Surrogate-model predictions

surrogate r2SCAN+rVV10 predicts that cubic PbS(110) on top of rhombohedral LiRhO2(10-14) has a work of separation of 1.2 J/m². surrogate r2SCAN+rVV10 predicts that hexagonal NbB2(0001) on top of rutile RuO2(100) has a work of separation of 4.9 J/m². surrogate r2SCAN+rVV10 gives the interface between AgMg(110) and ZnO(10−10) (remark: this method failed a lab check: a work of adhesion's change between two substrates) a work of separation of 1.4 J/m². surrogate r2SCAN+rVV10 predicts that cubic NbO(110) on top of fcc Ag(100) has a work of separation of 1.4 J/m².